Crystal  Symmetry  Method  Modulus of rigidity (G) [GPa]
B₇Hf₃V  No. 63  ML-r2SCAN  231
BiOsO4  Cmcm  ML-r2SCAN  66
Ba₂H₈O₈Sn  No. 14  ML-r2SCAN+U  21.6
CaLu₂Te₄  No. 166  ML-r2SCAN+rVV10  18.6
TiW4Mn5  Cmmm  ML-r2SCAN  127
V2Zn2SnSb2O14  P21/m  ML-r2SCAN+U  57
Mg₂Pt₃Sc₃  No. 193  ML-r2SCAN  31.0
CuO₃Pb  No. 227  ML-r2SCAN  47.8